Compound, Space group, Method, Elastic modulus [GPa]
Zn3Ni2RhGa3, P-62m, ML-r2SCAN, 126